Compound  Space group  Case  Theory  Valence band maximum below the vacuum level [eV]
GaCoCl₆  Fm3̄m, #225  (210) slab  ML-DFT (r2SCAN)  7.8
NaLi₃TiTeSe₃  P2₁2₁2₁, #19  (100) slab  ML-r2SCAN+rVV10  5.4
TlGaTe₂  I4/mcm, #140  (112) slab  ML-r2SCAN+rVV10  5.1
VAsO5  C2  (110) surface  ML-DFT (r2SCAN)  9.1
BaS₇  C2, #5  (201) slab  ML-r2SCAN+rVV10  5.3
Pb2C3O8  C2/m  (110) surface  ML-r2SCAN+rVV10  6.4
Lu₂Mn₃O₇S₂  P2₁/m, #11  (001) slab  ML-DFT (r2SCAN)  6.1
C₁₅H₂₄CrN₃  P6₃mc, #186  (101̄0) slab  ML-r2SCAN+rVV10  4.2
Li2Be11Ge3P3N17  Cmm2  (001) surface  ML-DFT (r2SCAN)  5.3
Os₃Al₂Ta₂Si  P4̄n2, #118  (001) slab  ML-DFT (r2SCAN)  4.3
GaIBr  P1, #1  (011̄) slab  ML-r2SCAN+rVV10  6.3
Y₃S₅  P2₁, #4  (102̄) slab  ML-r2SCAN+rVV10  5.4
PdBr2  R-3  (0001) surface  ML-r2SCAN+D4  6.4
NaAgSe₂  Pnnm, #58  (110) slab  ML-DFT (r2SCAN)  4.6
Rb₂GeS₄  P2₁/c, #14  (100) slab  ML-DFT (r2SCAN)  5.0
LaLuSi2Se6  R3  (11-23) surface  ML-r2SCAN+D4  5.6
K₂SiP₂  Cmc2₁, #36  (010) slab  ML-r2SCAN+rVV10  1.9
HgSc₂S₄  P4₂nm, #102  (110) slab  ML-r2SCAN+rVV10  6.1
Ga₂₆InN₂₇  Fm3̄m, #225  (100) slab  ML-DFT (r2SCAN)  4.7
NiSiTeO₆  P3̄1c, #163  (0001) slab  ML-r2SCAN+U  7.0
Sr₃As₄Te₃  P2/c, #13  (100) slab  ML-r2SCAN+rVV10  4.3
NaIn₂OF₅  I4̄m2, #119  (112) slab  ML-DFT (r2SCAN)  7.5
CaZrO3  R-3c  (10-14) surface  ML-DFT (r2SCAN)  6.1
Sr₃BiAs  Pmmn, #59  (021) slab  ML-r2SCAN+rVV10  2.9